Values estimated by a neural network (not calculations):

compound, theory, remark, result
interface of InAs with Hg0.4375Cd0.125Mg0.4375Se on ZnTe(001), ML-HSE06 + spin-orbit coupling, this method failed a lab check, barrier height for electrons going from InAs to Hg0.4375Cd0.125Mg0.4375Se 0.3 eV
Al0.1875Ga0.8125N/AlSb on In0.08Ga0.92N(0001), ML-HSE06 + spin-orbit coupling, this method failed a lab check, barrier height for electrons going from Al0.1875Ga0.8125N to AlSb -0.2 eV